Neural-network predictions (not simulated directly)

When InPTe (Pm) is calculated with ML-HSE06 hybrid DFT, the predicted smallest direct gap is 1.06 eV.

When Ba8Cr4FeBi3O20 (P-62m) is calculated with ML-r2SCAN meta-GGA, the predicted smallest direct gap is 1.08 eV.

When Ba2Bi2O2S3 (C2/m) is calculated with ML-r2SCAN+rVV10, the predicted smallest direct gap is 1.95 eV.

We ran ML-r2SCAN+rVV10 on ZnMoH2OsN4 (P3m1, no. 156) and found that its predicted smallest direct gap is 1.26 eV.